Values estimated by a neural network for real and hypothetical materials (not simulated directly).

Within ML-r2SCAN with HSE06's shift, a-Al₀.₄Hf₀.₃₉La₀.₁₅Ti₀.₀₆O₁.₇₂₅ (remark: a learned potential made the glass; this method failed a lab check) is found to have a predicted Tauc gap energy ET of 4.57 eV.